{"compound": "Mn3O5(OH)", "space_group": "Cm", "method": "ML-r²SCAN+U", "Poisson ratio": 0.28}
{"compound": "Mn2AlSn", "space_group": "R3m", "method": "ML-r2SCAN", "Poisson ratio": 0.22}
{"compound": "Mg12Zn7Ag12Sn", "space_group": "Immm", "method": "ML-r2SCAN", "Poisson ratio": 0.33}
{"compound": "MnFe8Ni2Rh", "space_group": "Cmmm", "method": "ML-r2SCAN", "Poisson ratio": 0.32}
{"compound": "InAuN2", "space_group": "I-42d", "method": "ML-r2SCAN", "Poisson ratio": 0.38}
{"compound": "Ba2Ge3Al2", "space_group": "C2/m", "method": "ML-r2SCAN", "Poisson ratio": 0.25}
{"compound": "La2RhSe4", "space_group": "P-4m2", "method": "ML-r²SCAN+rVV10", "Poisson ratio": 0.33}
{"compound": "Mg5In8Sn", "space_group": "I-4", "method": "ML-r2SCAN", "Poisson ratio": 0.39}
{"compound": "La3NiC4", "space_group": "C2/m", "method": "ML-r2SCAN", "Poisson ratio": 0.36}
{"compound": "ScZn2Si2", "space_group": "P4/nmm", "method": "ML-r2SCAN", "Poisson ratio": 0.33}
{"compound": "Pu2O2Se", "space_group": "P-3m1", "method": "ML-r2SCAN", "Poisson ratio": 0.29}
{"compound": "Y2Ge5Ir8Si2", "space_group": "Cmmm", "method": "ML-r2SCAN", "Poisson ratio": 0.31}
{"compound": "CaS2", "space_group": "I4/mcm", "method": "ML-r2SCAN", "Poisson ratio": 0.24}
{"compound": "LaScSe2S", "space_group": "Pnma", "method": "ML-r2SCAN", "Poisson ratio": 0.28}
{"compound": "BaSr3Sn2Ir2O12", "space_group": "P4mm", "method": "ML-r2SCAN", "Poisson ratio": 0.29}
{"compound": "Sc4As3", "space_group": "C2/m", "method": "ML-r2SCAN", "Poisson ratio": 0.25}
{"compound": "La3V4Nb4O2", "space_group": "I4/mmm", "method": "ML-r2SCAN", "Poisson ratio": 0.32}
{"compound": "La12YPt3", "space_group": "P4/mmm", "method": "ML-r2SCAN", "Poisson ratio": 0.29}
{"compound": "La8Cu7S19", "space_group": "C2/c", "method": "ML-r2SCAN", "Poisson ratio": 0.32}
{"compound": "Cs2S3", "space_group": "Cmc2_1", "method": "ML-r²SCAN+rVV10", "Poisson ratio": 0.30}
{"compound": "Mn4V3Cr3SbO22", "space_group": "P-1", "method": "ML-r²SCAN+U+rVV10", "Poisson ratio": 0.29}
{"compound": "AgMgRu4O8", "space_group": "P1", "method": "ML-r²SCAN+U", "Poisson ratio": 0.36}
{"compound": "BaRh2Cu4", "space_group": "I4/mmm", "method": "ML-r2SCAN", "Poisson ratio": 0.34}
{"compound": "RhMnZn4Si2", "space_group": "P-6m2", "method": "ML-r2SCAN", "Poisson ratio": 0.29}
{"compound": "Ac4PdO7", "space_group": "C2/m", "method": "ML-r2SCAN", "Poisson ratio": 0.30}
{"compound": "PtVSn", "space_group": "F-43m", "method": "ML-r2SCAN", "Poisson ratio": 0.35}
{"compound": "Co3AuO2", "space_group": "P42/mnm", "method": "ML-r2SCAN", "Poisson ratio": 0.38}
{"compound": "Ta2RuRh3", "space_group": "P2/m", "method": "ML-r2SCAN", "Poisson ratio": 0.32}
{"compound": "ZrCo3Al2", "space_group": "P4/mmm", "method": "ML-r2SCAN", "Poisson ratio": 0.23}
{"compound": "Zn8FeCoP4", "space_group": "Cmmm", "method": "ML-r2SCAN", "Poisson ratio": 0.30}
{"compound": "Mg6Ta2ZnIn6S9O12", "space_group": "R3m", "method": "ML-r²SCAN+rVV10", "Poisson ratio": 0.32}
{"compound": "Ra3Mg6Si4TeO20", "space_group": "C2/m", "method": "ML-r2SCAN", "Poisson ratio": 0.27}